Estimates from a network trained on simulations for materials that may not exist (not simulated directly)

ML-r2SCAN with HSE06 band edges gives O on the Zn site (OZn) in O1 S1 Zn2 in R3m (in the growth environment that most promotes this defect) (remark: further charges may be stable) a formation energy with Fermi level in mid gap of 3.58 eV. ML-r2SCAN with HSE06 band edges gives a substitutional Sb impurity at the Ge site (SbGe) in Al1 Ge1 S3 Tl1 in P2<sub>1</sub>/m (in the growth environment that most promotes this defect) (remark: further charges may be stable) a formation energy with Fermi level in mid gap of 1.01 eV. an ML model of the study of a defect (r2SCAN+rVV10, against HSE06's band edges) gives the Be interstitial (Be<sub>i</sub>) in Al1 As3 In2 in Cmc2<sub>1</sub> (remark: further charges may be stable) a defect's formation energy in mid-gap, under the growth that favours it of 1.96 eV. ML-r2SCAN+rVV10 with HSE06 band edges gives S on the Sb site (SSb) in S1 Sb2 Se2 in C2/m (in the growth environment that most promotes this defect) (remark: further charges may be stable) a formation energy with Fermi level in mid gap of 0.94 eV. ML-r2SCAN+rVV10 with HSE06 band edges gives P on In's site in Ba3In2P4 in C2/c (in the growth that favours it most) (remark: further charges may be stable) a formation energy with Fermi level in mid gap of 1.25 eV. ML-r2SCAN with HSE06 band edges gives a substitutional Fe impurity at the vanadium site (Fe<sub>V</sub>) in sulvanite-type Cu<sub>3</sub>VSe<sub>4</sub> (in the growth environment that most promotes this defect) (remark: further charges may be stable) a formation energy with Fermi level in mid gap of 0.44 eV. ML-r2SCAN with HSE06 band edges predicts that Au on the Al site (AuAl) in Ag1 Al2 Au1 O4 in P-6m2 (in the growth environment that most promotes this defect) (remark: further charges may be stable) has a formation energy with Fermi level in mid gap of 2.58 eV. ML-r2SCAN+rVV10 with HSE06 band edges predicts that a vacant Se site (VSe) in Cl1 Ga1 Se1 in Pnnm (in the growth environment that most promotes this defect) (remark: further charges may be stable) has a formation energy with Fermi level in mid gap of 1.68 eV. ML-r2SCAN with HSE06 band edges gives a substitutional Nb impurity at the W site (NbW) in Mg3 O6 W1 in R-3 (in the growth environment that most promotes this defect) (remark: further charges may be stable) a formation energy with Fermi level in mid gap of 0.86 eV. ML-r2SCAN with HSE06 band edges predicts that Fe on Y's site in Y2O2S in P-3m1 (in the growth that favours it most) (remark: further charges may be stable) has a formation energy with Fermi level in mid gap of 1.78 eV. ML-r2SCAN with HSE06 band edges gives a substitutional F impurity at the O site (FO) in O12 Sc6 Te1 in R-3 (in the growth environment that most promotes this defect) (remark: further charges may be stable) a formation energy with Fermi level in mid gap of 0.49 eV. ML-r2SCAN with HSE06 band edges gives a substitutional As impurity at the Te site (AsTe) in Os4 P1 Si3 Te4 in P-1 (in the growth environment that most promotes this defect) (remark: further charges may be stable) a formation energy with Fermi level in mid gap of 0.61 eV. ML-r2SCAN with HSE06 band edges gives a vacant Ga site (VGa) in Ag1 Ba2 Ga1 S4 in P2<sub>1</sub>/c (in the growth environment that most promotes this defect) (remark: further charges may be stable) a formation energy with Fermi level in mid gap of 0.92 eV. ML-r2SCAN with HSE06 band edges gives a substitutional N impurity at the S site (NS) in Ga2 S3 in P6<sub>1</sub> (in the growth environment that most promotes this defect) (remark: further charges may be stable) a formation energy with Fermi level in mid gap of 1.38 eV. an ML model of the study of a defect (r2SCAN, against HSE06's band edges) predicts that the Li interstitial (Li<sub>i</sub>) in ordered Hf<sub>0.5</sub>Ti<sub>0.5</sub>O<sub>2</sub> in P2<sub>1</sub>2<sub>1</sub>2 (remark: further charges may be stable) has a defect's formation energy in mid-gap, under the growth that favours it of -0.97 eV. ML-r2SCAN+rVV10 with HSE06 band edges gives a vacant Te site (VTe) in ordered Sr<sub>0.25</sub>Ca<sub>0.75</sub>Te in Pm-3m (in the growth environment that most promotes this defect) (remark: further charges may be stable) a formation energy with Fermi level in mid gap of 0.10 eV. an ML model of the study of a defect (r2SCAN, against HSE06's band edges) predicts that the Al interstitial (Al<sub>i</sub>) in ordered Ge<sub>0.5</sub>Si<sub>0.5</sub>O<sub>2</sub> in P3<sub>1</sub>21 (remark: further charges may be stable) has a defect's formation energy in mid-gap, under the growth that favours it of 3.19 eV. an ML model of the study of a defect (r2SCAN, against HSE06's band edges) predicts that a substitutional Pd impurity at the Ga site (PdGa) in Ag2 Au1 Ga6 Li3 O12 in C2/m (remark: further charges may be stable) has a defect's formation energy in mid-gap, under the growth that favours it of 1.18 eV. ML-r2SCAN+rVV10 with HSE06 band edges gives a substitutional Nb impurity at the Mo site (NbMo) in Mo1 S1 Se1 in R3m (in the growth environment that most promotes this defect) (remark: further charges may be stable) a formation energy with Fermi level in mid gap of -0.45 eV. ML-r2SCAN+rVV10 with HSE06 band edges predicts that a substitutional F impurity at the S site (FS) in ordered Hg<sub>0.25</sub>Cd<sub>0.75</sub>S in P-43m (in the growth environment that most promotes this defect) (remark: further charges may be stable) has a formation energy with Fermi level in mid gap of 0.67 eV. ML-r2SCAN with HSE06 band edges gives interstitial O in KNH2SeO3 in C2 (in the growth that favours it most) (remark: further charges may be stable) a formation energy with Fermi level in mid gap of 2.32 eV. ML-r2SCAN with HSE06 band edges gives Nb on Zr's site in ZrGe2O6 in C2/c (in the growth that favours it most) (remark: further charges may be stable) a formation energy with Fermi level in mid gap of 0.16 eV. ML-r2SCAN with HSE06 band edges predicts that a substitutional C impurity at the Al site (CAl) in Al2 O3 in R-3c (in the growth environment that most promotes this defect) (remark: further charges may be stable) has a formation energy with Fermi level in mid gap of 4.54 eV. ML-r2SCAN with HSE06 band edges gives the H interstitial (H<sub>i</sub>) in Al1 P3 Si1 in Pnma (in the growth environment that most promotes this defect) (remark: further charges may be stable) a formation energy with Fermi level in mid gap of 1.42 eV. an ML model of the study of a defect (r2SCAN, against HSE06's band edges, with one trapped carrier's self-interaction removed) gives a substitutional Cr impurity at the Al site (CrAl) in ordered In<sub>0.5</sub>Al<sub>0.5</sub>N in Pmc2<sub>1</sub> (remark: further charges may be stable) a defect's formation energy in mid-gap, under the growth that favours it of 0.41 eV. ML-r2SCAN+rVV10 with HSE06 band edges gives interstitial Mo in MoO2 in R3m (in the growth that favours it most) (remark: further charges may be stable) a formation energy with Fermi level in mid gap of 4.68 eV. ML-r2SCAN+rVV10 with HSE06 band edges predicts that a substitutional F impurity at the Se site (FSe) in ordered MoSe<sub>1.5</sub>S<sub>0.5</sub> in P3m1 (in the growth environment that most promotes this defect) (remark: further charges may be stable) has a formation energy with Fermi level in mid gap of 1.28 eV. ML-r2SCAN+rVV10 with HSE06 band edges gives Te vacancy in Ag3NbTe4 in P-43m (in the growth that favours it most) (remark: further charges may be stable) a formation energy with Fermi level in mid gap of 2.62 eV. ML-r2SCAN with HSE06 band edges gives interstitial Ag in CaAgGe6Te6As3 in C2/c (in the growth that favours it most) (remark: further charges may be stable) a formation energy with Fermi level in mid gap of 0.55 eV. ML-r2SCAN+rVV10 with HSE06 band edges gives Ba on the Te site (BaTe) in Ba1 S3 Te1 in Pnma (in the growth environment that most promotes this defect) (remark: further charges may be stable) a formation energy with Fermi level in mid gap of 2.28 eV. ML-r2SCAN with HSE06 band edges predicts that a substitutional N impurity at the O site (N<sub>O</sub>) in La1 O9 V3 in P2<sub>1</sub>/m (in the growth environment that most promotes this defect) (remark: further charges may be stable) has a formation energy with Fermi level in mid gap of 4.20 eV. ML-r2SCAN with HSE06 band edges gives Sr on S's site in SrLaAuS3 in P21/m (in the growth that favours it most) (remark: further charges may be stable) a formation energy with Fermi level in mid gap of 3.60 eV.